Machine-learning estimates, not calculations

V₂C(010)/MgPd(111) was studied in estimated r2SCAN+rVV10, where its work of separation equals 3.25 J/m².